# Surrogate-model predictions for known or invented materials

1. a-SiO2/a-HfO2 (oxide layer: 75% W + 25% Mo): ML-DFT (r2SCAN) (remark: a learned potential made the glass; this method failed a lab check; the HfO2 is largely crystalline) shift in threshold voltage -0.211 V
2. a-SiO2/a-HfO2 (oxide layer: 50% Eu + 50% Sn): ML-DFT (r2SCAN) (remark: a learned potential made the glass; this method failed a lab check; the HfO2 is largely crystalline) shift in threshold voltage -0.243 V
3. a-SiO2/a-HfO2 (oxide layer: 75% Tl + 25% Be): ML-DFT (r2SCAN) (remark: a learned potential made the glass; this method failed a lab check; the HfO2 is largely crystalline) shift in threshold voltage -1.034 V
4. SiO2/HfO2 (amorphous, dipole layer: Gd oxide, cation dose: 10.9×10¹⁴/cm²): ML-DFT (r2SCAN) (remark: a learned potential made the glass; this method failed a lab check; the HfO2 is largely crystalline) shift in threshold voltage -0.446 V